Machine-learning estimates, not calculations

{"compound": "N2 O1 Si2", "space_group": "#36", "system": "V_Si-Sn_Si associate", "method": "ML-HSE06", "remark": "shallow levels aren't counted", "(2-/3-) charge transition level above the VBM [eV]": 4}
{"compound": "alpha-Al2O3", "space_group": "R-3c", "system": "P on O's site next to Ta on Al's site", "method": "estimated HSE06", "remark": "shallow levels aren't counted", "(7+/5+) charge transition level below the CBM [eV]": 7.92}
{"compound": "monoclinic ZrO2", "space_group": "P21/c", "system": "vacancy of O next to interstitial C", "method": "ML-predicted HSE06", "binding energy ((V_O-Cᵢ)× formed from V_O•• + Cᵢ′′, positive if bound) [eV]": 3.17}
{"compound": "AlAs", "space_group": "F-43m", "system": "Lu migration by the interstitial mechanism, zinc-blende, charge +3", "method": "ML-HSE06", "migration barrier [eV]": 1.71}
{"compound": "h-BN", "system": "Crᵢ-C_N associate", "method": "ML-estimated HSE06", "binding energy (neutral pair from neutral constituents, positive if bound) [eV]": 3.78}
{"compound": "Ga1 N1", "system": "Cuᵢ-Be_Ga associate", "method": "surrogate HSE06", "binding energy (neutral pair from neutral constituents, positive if bound) [eV]": 4.17}
{"compound": "rhombohedral LaAlO₃", "space_group": "#167", "system": "Sc_La-Cd_Al associate", "method": "ML-HSE06", "binding energy ((Cd_Al-Sc_La)′ formed from Cd_Al′ + Sc_La×, positive if bound) [eV]": 0.25}
{"compound": "C", "space_group": "#227", "system": "Cᵢ-Ag_C associate", "method": "ML-HSE06", "remark": "shallow levels aren't counted", "(0/1-) charge transition level below the CBM [eV]": 2.7}
{"compound": "α-quartz GeO₂", "system": "V_O-mediated C_O diffusion, doubly negative", "method": "estimated r2SCAN", "migration barrier [eV]": 3.39}
{"compound": "Mg1 O1", "system": "Naᵢ diffusion, singly positive", "method": "surrogate r2SCAN", "migration barrier [eV]": 1.02}
{"compound": "C-type Sc₂O₃", "system": "Naᵢ-N_O associate", "method": "estimated HSE06", "binding energy ((N_O-Naᵢ)••• formed from N_O•• + Naᵢ•, positive if bound) [eV]": -0.43}
{"compound": "4H-SiC", "space_group": "P63mc", "system": "P on C's site next to a vacancy of Si", "method": "ML-HSE06", "binding energy ((P_C-V_Si)′ formed from P_C• + V_Si′′, positive if bound) [eV]": 3.13}
{"compound": "Al1 N1", "system": "Feᵢ-As_N associate", "method": "surrogate HSE06", "binding energy (Fermi energy at the conduction band edge, positive if bound) [eV]": 0.34}
{"compound": "monoclinic HfO₂", "space_group": "#14", "system": "Nᵢ-Coᵢ associate", "method": "estimated HSE06", "binding energy ((Coᵢ-Nᵢ)′′ formed from Coᵢ• + Nᵢ′′′, positive if bound) [eV]": 1.35}
{"compound": "diamond-cubic Ge", "space_group": "Fd-3m", "system": "Si on Ge's site next to interstitial Cl", "method": "surrogate HSE06", "binding energy ((Si_Ge-Clᵢ)• formed from Si_Ge× + Clᵢ•, positive if bound) [eV]": 0.28}
{"compound": "Hf1 O4 Zr1", "space_group": "#7", "system": "Zn_Hf-Sc_Zr associate, an ordered alloy", "method": "ML-HSE06", "binding energy (neutral pair from neutral constituents, positive if bound) [eV]": 0.81}
{"compound": "hexagonal La₂O₃", "system": "Te_O-C_O associate", "method": "estimated HSE06", "binding energy ((C_O-Te_O)× formed from C_O× + Te_O×, positive if bound) [eV]": 1.59}
{"compound": "anatase TiO2", "space_group": "I41/amd", "system": "P on O's site next to Si on Ti's site", "method": "ML-predicted HSE06", "remark": "shallow levels aren't counted", "(7+/5+) charge transition level below the CBM [eV]": 1.93}
{"compound": "alpha-quartz SiO2", "space_group": "P3221", "system": "P on O's site next to Zr on Si's site", "method": "ML-HSE06", "remark": "shallow levels aren't counted", "(4+/3+) charge transition level above the VBM [eV]": 0.85}
{"compound": "β-Si3N4", "space_group": "P63/m", "system": "C on Si's site next to C on Si's site", "method": "ML-predicted HSE06", "remark": "shallow levels aren't counted", "(1+/0) charge transition level above the VBM [eV]": 1.32}
{"compound": "fluorite-type CaF₂", "system": "V_Ca-mediated B_Ca diffusion, singly negative", "method": "ML-estimated r2SCAN", "migration barrier [eV]": 1.38}
{"compound": "rutile SnO₂", "system": "interstitial vanadium diffusion, doubly positive", "method": "ML-r2SCAN", "migration barrier [eV]": 1.03}
{"compound": "zircon-type HfSiO₄", "system": "interstitial vanadium diffusion, net charge +5", "method": "ML-predicted HSE06", "migration barrier [eV]": 1.28}
{"compound": "Ga1 In1 O4 Zn1", "space_group": "#10", "system": "Sn_Zn-F_O associate, an ordered alloy", "method": "estimated HSE06", "binding energy (Fermi energy at the valence band edge, positive if bound) [eV]": -1.06}